# Properties predicted by machine learning for real and hypothetical materials (not first-principles results)

YZn on Si(001), with segregated Ge | ML-r2SCAN with HSE06 band edges (remark: this method failed a lab check) | n-type SBH 0.15 eV
NiPdCuAl (space group I-4m2) | ML-r2SCAN meta-GGA | shear modulus G 65 GPa
film of TaPd3 on AlSb(001) | ML-r2SCAN with HSE06 band edges (remark: this method failed a lab check) | n-type SBH 1.01 eV
tantalum silicon oxide glass (Ta0.61Si0.39O2.305) | an ML model of a learned potential | mass density 4.96 g/cc
Cs2PaS3 (space group C2/m) | ML-r2SCAN and r2SCAN+rVV10 | electronic contribution to the dielectric constant 4.48
Ni3(P2O7)2 (space group P1) | ML-r2SCAN+U | direction-averaged coefficient of linear thermal expansion (CLTE) at 300 K 9.3 ×10⁻⁶ K⁻¹
MgFeS2 (space group P-4m2) | ML-r2SCAN+U+rVV10 and HSE06 | static relative permittivity 7.4
CdCaMgBr6 (space group P-31c) | ML-HSE06 hybrid DFT | predicted VBM–CBM gap 4.52 eV
Hf-Ti-Al-O glass (cation ratio Hf:Ti:Al = 90:6:4) | ML-r2SCAN+rVV10 (remark: a learned potential made the glass) | Young's modulus (Y) 150 GPa
P63/mmc AuSn(10-11) on Pnma NdBO3(101) | ML-r2SCAN+rVV10 with HSE06 band edges (remark: this method failed a lab check; 4f levels left out) | n-type SBH 3.16 eV
Ca14Si19 (space group P4/nbm) | ML-r2SCAN meta-GGA | shear modulus G 42.2 GPa
TiLaBi2 (space group R-3m) | ML-r2SCAN+rVV10 | formation enthalpy -0.68 eV atom⁻¹